# A fitted model's guesses

| formula | symmetry | system | functional | remark | result |
|---|---|---|---|---|---|
| tetragonal YTiRuSi$_{2}$ | I$\bar{4}$m2, No. 119 | - | ML-r²SCAN | - | modulus of rigidity 72 GPa |
| Si | P63/mmc | interstitial H, in the growth that favours it most | ML-r2SCAN with HSE06 band edges | further charges may be stable | defect formation energy with E$_{F}$ halfway between the VBM and CBM 2.26 eV |
| SnO2 | P42/mnm | Cl on O's site | ML-r2SCAN with HSE06 band edges | further charges may be stable | transition level ε(+1/0) measured from the VBM 2.81 eV |
| rhombohedral BaGaTe$_{2}$ | R$\bar{3}$m, No. 166 | - | ML-GGA-PBEsol | - | electrical resistivity at 300 K 93 μΩ·cm |
| Ho3ONSe2 | C2/m | - | ML-HSE | 4f levels left out | predicted VBM–CBM gap 2.96 eV |
| monoclinic NdDyNbVO$_{8}$ | P2$_{1}$/c, No. 14 | - | ML-DD-r2SCANH with spin-orbit coupling | 4f levels left out | predicted VBM–CBM gap 5.56 eV |
| triclinic ScZn$_{3}$Ni$_{3}$F$_{15}$ | P$\bar{1}$, No. 2 | - | ML-r²SCAN | - | modulus of rigidity 37.2 GPa |
| a-Al-Ta-Si-Ti-O (cation ratio Al:Ta:Si:Ti = 39:31:16:14) | - | - | ML-r2SCAN with HSE06's shift | a learned potential made the glass; this method failed a lab check | predicted Tauc gap 4.49 eV |